Compound & Symmetry & System & Functional & Remark & Result \\
\hline
NbLuO$_{3}$ & Cm, monoclinic & - & ML-DFT-HSE06 & - & ΔH$_{f}$ -3.13 eV/atom \\
amorphous Al0.9Ho0.1O1.29N0.14 on 4H-SiC & - & - & ML-r²SCAN with hybrid band edges & a learned potential made the glass; this method failed a lab check; 4f levels left out & electron injection barrier 0.84 eV \\
In$_{0.4375}$Al$_{0.5}$Ga$_{0.0625}$P/Si heterostructure (substrate: GaAs(110)) & - & - & ML-HSE06 + SOC & this method failed a lab check & CBO (Si relative to In$_{0.4375}$Al$_{0.5}$Ga$_{0.0625}$P) -0.48 eV \\
Co$_{2}$InGaO$_{8}$ & P2$_{1}$, monoclinic & O interstitial, in the growth environment that most promotes this defect & ML-r²SCAN with HSE06 band edges & further charges may be stable & defect formation energy at mid-gap 2.37 eV \\
amorphous In74Zn22W4 oxide & - & - & ML-r²SCAN+rVV10 & a learned potential made the glass & mass density ρ$_{m}$ 6.74 g/cm3 \\
a-Al$_{0.36}$Hf$_{0.29}$Mg$_{0.23}$Nb$_{0.12}$O$_{1.65}$ & - & - & ML-r²SCAN+rVV10 & a learned potential made the glass & Young's modulus E 135 GPa \\
a-H$_{13}$Si$_{77}$Ta$_{10}$ (2.361 g/cc) & - & - & ML-r²SCAN+rVV10 & a learned potential made the glass & Young's modulus E 116 GPa \\
Sc(0001) bonded to BaSO$_{4}$(001) & - & - & ML-r²SCAN+rVV10 with HSE06 band edges & - & electron Schottky barrier 2.17 eV \\
amorphous ZrO$_{2}$ covered by MnNb & - & - & ML-DFT-r2SCAN & a learned potential made the glass & unrelaxed work of separation 3.21 J/m2 \\
rhombohedral HgIn(01$\bar{1}$2)/B2 HoRh(110) interface & - & - & ML-r²SCAN+rVV10 & this method failed a lab check & work of separation W$_{sep}$ 2.14 J/m2 \\
Zr2Ta3Fe & R-3m & (10-14) surface & ML-DFT-r2SCAN & - & work function φ 3.68 eV \\
AuIrHg$_{2}$Zn$_{6}$S$_{10}$ & P$\bar{1}$, triclinic & - & ML-B3LYP & - & static k value 11.7 \\